monolayer BiOBr in contact with ZrTe2 was studied in ML-r2SCAN+rVV10, where its unrelaxed W_sep equals 0.2 J m⁻².
BNiOs4 [P63] was studied in ML-r2SCAN, where its predicted energy gap equals 0.0 eV.
the Nb2NiO6 (110) surface [P21/c] was studied in ML-r2SCAN+U, where its ionization potential equals 7.5 eV.
Cu4Ni2Zr3 [C2/m] was studied in ML-r2SCAN, where its ωp equals 3.7 eV.
the BaGeIr5 (001) surface [P4/mmm] was studied in ML-RPBE, where its energy of oxygen adsorption with the revised Perdew–Burke–Ernzerhof (RPBE) functional equals 0.5 eV.
Within ML-r2SCAN, Al3MnScY [R-3m] is found to have a shear modulus G of 69 GPa.
Within ML-r2SCAN+rVV10, the (101) surface of KLaSiS4 [P21] is found to have a surface energy σ of 0.4 J m⁻².
A neutral O vacancy in CuMoO3 [P-6m2] (O-rich) was studied in ML-r2SCAN, where its defect formation enthalpy ΔHf equals 3.9 eV.
Within ML-r2SCAN, Ni6PdPt2F18 [P-1] is found to have a predicted energy gap of 1.0 eV.
F2O5Pa2Tl3 [I4/mmm] was studied in ML-HSE06, where its predicted energy gap equals 0.1 eV.
Within ML-r2SCAN with HSE06 band edges, the VIr3/diamond (111) metal-semiconductor junction (remark: this method failed a lab check) is found to have an n-SBH of 4.3 eV.
Within ML-r2SCAN, CaCu5O4 [R-3m] is found to have a formation energy per atom of -1.0 eV per atom.
F6NiSn2 [C2/c] was studied in ML-r2SCAN+U and HSE06, where its static k value equals 13.
Within ML-r2SCAN+rVV10 with HSE06 band edges, a cubic Cu (100) contact to ZnSb3 (110) (Im-3) (remark: this method failed a lab check) is found to have an n-SBH of 0.5 eV.
Within ML-r2SCAN+rVV10 with HSE06 band edges, rhombohedral NaErS2 (0001)/hexagonal WS2 (0001) (remark: 4f levels left out) is found to have a valence band offset Ev(film) − Ev(substrate) of 0.9 eV.
amorphous Fe68Si15P17 was studied in ML-r2SCAN (remark: a learned potential made the glass), where its density (d) equals 6.7 g/cc.